However they are worded, all statements below give machine-learned estimates of the named method's results, not calculations or measurements. Some random noise has been added.

For reference, the ML-predicted HSE06 hybrid DFT binding energy of the complex (isolated defects minus complex) for neutral pair from neutral constituents for Ba on Ce's site next to interstitial Mn in ceria (CeO2) (Fm-3m) is about 3.4 eV.
The value we adopt for the ML-predicted r2SCAN meta-GGA segregation energy (energy change on moving the dopant from inside the semiconductor to its most stable interface site) of substitutional Be on the Ge site in the interfacial region of RhSi/Ge (001) (remark: an idealized interface) is -0.82 eV.
The E$_{b}$ for neutral defects (positive if bound) that ML-predicted HSE06 hybrid DFT assigns to the iron-boron pair (Fe$_{\mathrm{i}}$–B$_{\mathrm{i}}$) in GaAs (gallium arsenide) is 2.66 eV.
The ML-predicted r2SCAN+rVV10 number for the relaxed separation work of a layer of Sn (100) on a substrate of LiTaO3 (11-20) with C at 4.1 atoms per nm² sandwiched between them (remark: this method failed a lab check: a work of adhesion's change between two substrates) is 0.82 J/m².
Checked the ML-predicted r2SCAN meta-GGA best-site segregation energy for a single W interstitial where Sc3CoC4 meets SiGe (001) (remark: an idealized interface) and got -2.6 eV.
For a layer of Al (001) on a substrate of Ti-ended TiB2 (0001) with 1.1e15 Cl atoms per square centimetre sandwiched between them (remark: this method has passed no lab check, and failed one on pairs that react), we find the ML-predicted r2SCAN+rVV10 interfacial work of separation (both surfaces relaxed, impurity retained by the one that binds it more strongly) to be about 0.29 J/m².
Density functional theory with ML-predicted r2SCAN meta-GGA puts the interface segregation energy (lowest-energy interface site minus semiconductor bulk site) for one Na atom in an interstitial position at the junction of Hf3Ge2 (U3Si2 type) and Si (001) (remark: an idealized interface) at -1.4 eV.
For a system consisting of Sc on Y's site next to interstitial Cl in cubic Y2O3 (Ia-3), the ML-predicted HSE06 hybrid DFT pairing energy for neutral pair from neutral constituents (positive if bound) is 0.77 eV.
In ML-predicted r2SCAN+rVV10, the relaxed separation work associated with TiN (001) on Ti-ended TiB2 (0001) with 1.4e15 B atoms per square centimetre trapped beneath the film (remark: this method has passed no lab check, and failed one on pairs that react) is 2.4 J/m².
Q: What is the ML-predicted r2SCAN meta-GGA segregation energy (energy change on moving the dopant from inside the semiconductor to its most stable interface site) for Al at a site normally held by Si at the Si (111) face beneath a layer of HfGe (FeB type) (remark: an idealized interface)? A: about -1.4 eV.
Property: relaxed separation work; system: Al (001) in contact with β-gallia-type Ga2O3 (010) across an interface containing C at a coverage of 1.17 ML (remark: not checked against measurements); ML-predicted r2SCAN meta-GGA value: about 1.3 J/m².
Checked the ML-predicted r2SCAN+rVV10 work of separation (relaxed, with the impurity staying on whichever surface gives the lower energy) for the NiAl (110)-on-Ti2N (110) interface carrying 0.58 ML of F (remark: this method has passed no lab check, and failed one on pairs that react) and got 0.5 J/m².
ML-predicted r2SCAN+rVV10 predicts the relaxed adhesion energy (work per area to split the interface, minimized over which surface keeps the impurity) for an overlayer of Mg (0001) on CaF2 (111) with S at an areal density of 8.7 nm^-2 at the buried interface (remark: this method failed a lab check: a work of adhesion's change between two substrates) to be about 0.7 J/m².
